Machine-learning estimates, not calculations

crystal & space group & case & method & remark & result \\
\hline
β-trisilicon tetranitride & - & Y substitutional on Si neighboring a Cd substitutional on Si (Y_Si–Cd_Si) & estimated DFT-HSE06 & shallow levels aren't counted & (0/-) charge transition level above the VBM 0.95 eV \\
4H-carborundum & - & native C interstitial neighboring a Se substitutional on Si (C_i–Se_Si) & ML-DFT-HSE06 & shallow levels aren't counted & (3+/2+) charge transition level above the VBM 0.03 eV \\
o-hafnium dioxide & Pca21 & N at an interstitial site neighboring an As substitutional on Hf (N_i–As_Hf) & ML-predicted DFT-HSE06 & shallow levels aren't counted & (2+/0) charge transition level above the VBM 2.35 eV \\
ZrSiO4 & I41/amd & Nb on Zr's site next to Ti on Si's site & ML-predicted DFT-HSE06 & shallow levels aren't counted & (+/0) charge transition level above the VBM 3.76 eV \\
alpha-Al2O3 & R-3c & Ge on Al's site next to K on Al's site & estimated DFT-HSE06 & shallow levels aren't counted & (0/-) charge transition level above the VBM 1.56 eV \\
zinc monoxide & - & S substitutional on O neighboring a Be substitutional on Zn (S_O–Be_Zn) & surrogate DFT-HSE06 & shallow levels aren't counted & (+/0) charge transition level above the VBM 0.37 eV \\
alpha-beryllium monoxide & - & Ti substitutional on Be neighboring an In substitutional on Be (Ti_Be–In_Be) & surrogate DFT-HSE06 & shallow levels aren't counted & (2-/3-) charge transition level above the VBM 9.11 eV \\
α-quartz SiO2 & P3221 & vacancy of Si next to interstitial K & surrogate DFT-HSE06 & shallow levels aren't counted & (-/2-) charge transition level above the VBM 4.85 eV \\
rutile titanium(IV) oxide & - & Na substitutional on Ti neighboring an In substitutional on Ti (Na_Ti–In_Ti) & ML-predicted DFT-HSE06 & shallow levels aren't counted & (-/2-) charge transition level above the VBM 0.52 eV \\
gallium mononitride & - & Cr at an interstitial site neighboring a B substitutional on Ga (Cr_i–B_Ga) & ML-DFT-HSE06 & shallow levels aren't counted & (3+/2+) charge transition level above the VBM 0.64 eV \\
monoclinic gallia & - & Fe at an interstitial site neighboring a Ca substitutional on Ga (Fe_i–Ca_Ga) & surrogate DFT-HSE06 & shallow levels aren't counted & (2+/+) charge transition level above the VBM 0.24 eV \\
baddeleyite (zirconium oxide) & - & native O interstitial neighboring F at an interstitial site (O_i–F_i) & estimated DFT-HSE06 & shallow levels aren't counted & (-/3-) charge transition level above the VBM 2.6 eV \\
diamond cubic Si & Fd-3m & Zn on Si's site next to interstitial N & surrogate DFT-HSE06 & shallow levels aren't counted & (+/0) charge transition level above the VBM 0.28 eV \\